Surrogate-model predictions

| crystal | space group | case | theory | remark | result |
|---|---|---|---|---|---|
| bulk hexagonal BN | - | interstitial C paired with Nb on the B sublattice at nearest-neighbour distance | estimated HSE06 | shallow levels aren't counted | ε(-1/-2) above the valence band maximum 5.04 eV |
| wurtzite AlN | - | complex of a Mo_Al substitution and substitutional Sc on the Al sublattice | surrogate HSE06 | - | pair binding energy (Mo_Al(0) + Sc_Al(0) → Mo_Al–Sc_Al(0)) 0.18 eV |
| monoclinic HfO2 | P21/c | Nb on Hf's site next to interstitial Na | surrogate HSE06 | - | binding energy (positive if they attract) (Nb_Hf(-1) + Na_i(+1) → Nb_Hf–Na_i(0)) 0.53 eV |
| rutile TiO2 | - | P on O's site next to a vacancy of O | estimated HSE06 | - | binding energy (positive if they attract) (between neutral defects) 1.64 eV |